Y4ZrSc18Pd3Rh20 [P4mm] by ML-r2SCAN meta-GGA -> interband ε2 (0.5 eV) 85
LiMo₆S₈ [R-3] by ML-r2SCAN meta-GGA -> interband ε2 (0.5 eV) 22
Pt₂Zn₃Zr [P4/mmm] by ML-r2SCAN meta-GGA -> interband ε2 (0.5 eV) 78
Ga₃ScTa₂TiZn₂ [Amm2] by ML-r2SCAN meta-GGA -> interband ε2 (0.5 eV) 52